Estimated by a model fitted to DFT

When the Si_C substitutional defect adjacent to a vacant C site in 4H-SiC is calculated with ML-predicted HSE06 (remark: shallow levels aren't counted), the energy of the +1/0 transition above the valence band top is 1.52 eV.
We ran estimated HSE06 on a Li atom occupying a Cd site paired with W at a Cd site in zinc-blende CdTe (remark: shallow levels aren't counted) and found that its thermodynamic +1/0 level above the valence band is 0.92 eV.
When one Zn atom in place of a host Al atom in the first coordination shell of the N_i defect in wurtzite AlN in P63mc is calculated with ML-predicted HSE06 (remark: shallow levels aren't counted), the +2/+1 level, VBM-referenced is 0.92 eV.
We ran surrogate HSE06 on As on Si's site next to Ga on O's site in α-quartz SiO2 (remark: shallow levels aren't counted) and found that its thermodynamic +2/+1 level above the valence band is 2.2 eV.
We ran ML-HSE06 on the Zr_Ga-Cl_i complex in beta-Ga2O3 (remark: shallow levels aren't counted) and found that its +2/+1 level, VBM-referenced is 2.29 eV.
We ran ML-predicted HSE06 on H at an interstitial site and substitutional Cd on the Ti site on neighbouring sites in tetragonal SrTiO3 (remark: shallow levels aren't counted) and found that its transition level above valence band (+1/-1) is 0.75 eV.
When Be on Hf's site next to interstitial Cu in monoclinic HfO2 is calculated with surrogate HSE06 (remark: shallow levels aren't counted), the 0/-1 thermodynamic level (from VBM) is 3.13 eV.
When the 1NN complex of S substituting for Si with a single Na interstitial in silicon is calculated with ML-HSE06 (remark: shallow levels aren't counted), the +1/0 level relative to the VBM is 1.04 eV.